Estimates for ideal, clean interfaces

P63/mmc TlInS2(0001) on Cmcm InVO4(010) by surrogate r2SCAN+rVV10 -> interfacial work of separation 0.5 J m⁻²
Fm-3m ZrC(100) on P4/mmm TiAl(001) by surrogate r2SCAN+rVV10 -> interfacial work of separation 3.4 J m⁻²